Neural-network predictions (not simulated directly).

| Formula | Symmetry | Case | Method | Remark | Result |
|---|---|---|---|---|---|
| Sc2GaTe | C2/m | - | ML-HSE06 | - | predicted band gap E$_{g}$ 0.0 eV |
| single-layer InSe on a Cu$_{3}$Au (111) electrode | - | - | ML-r²SCAN+rVV10 with HSE06 band edges | this method failed a lab check | electron Schottky barrier 0.3 eV |
| Y$_{2}$Mg$_{3}$P$_{4}$ | P2/m, #10 | - | ML-r²SCAN | - | compression modulus 72 GPa |
| Cu5Ag2Hg4 | P4/nmm | - | ML-r²SCAN | - | plasma frequency ω$_{p}$ 6.6 eV |
| MnInAl2 | P4/nmm | - | ML-r²SCAN | - | shear modulus 36 GPa |
| Si (100)/AuAl$_{2}$ interface | - | - | ML-r²SCAN with HSE06 band edges | this method failed a lab check | electron Schottky barrier 0.7 eV |
| Zn0.4375Mg0.5625S0.0625Se0.9375/Al0.375Ga0.625As on InP(001) | - | - | ML-HSE06 with spin–orbit coupling | this method failed a lab check | conduction-band edge of Al$_{0.375}$Ga$_{0.625}$As above that of Zn$_{0.4375}$Mg$_{0.5625}$S$_{0.0625}$Se$_{0.9375}$ -0.2 eV |
| KZnAlAs$_{2}$ (10-11) surface | P3m1, #156 | - | ML-r²SCAN | - | specific surface energy 0.4 J/m² |
| GeCo5 | Cmmm | (131) surface | ML-RPBE | - | DFT (RPBE) adsorption energy for N* -0.2 eV |
| La$_{4}$CoAg (100) surface | F-43m, #216 | - | an ML model of the study of adsorption in HSE06 (starting from r²SCAN+rVV10's structures) | - | adsorption energy E$_{ads}$ of H at the HSE06 level -0.9 eV |
| BaSr(CO$_{3}$)$_{2}$ | P321, #150 | substitutional chlorine on the oxygen site, under the most favorable growth conditions for the defect | ML-r²SCAN with HSE06 band edges | further charges may be stable | energy of defect formation with the Fermi level at the gap centre 3.1 eV |
| SrLa$_{2}$SiC | P4/mmm, #123 | - | ML-r²SCAN | - | predicted band gap E$_{g}$ 0.0 eV |